{"compound": "Ca3BAs3", "space_group": "P4/mmm", "system": "La on Ca's site", "method": "an ML model of the study of a defect (r2SCAN, against HSE06's band edges, with one trapped carrier's self-interaction removed)", "remark": "further charges may be stable", "formation energy of the defect with the Fermi level at mid-gap, under growth conditions that favour it [eV]": 0.29}
{"compound": "amorphous B-S-Sb (29 at.% S and 25 at.% Sb, balance B)", "method": "ML-r2SCAN+rVV10", "remark": "a learned potential made the glass", "E-modulus [GPa]": 56}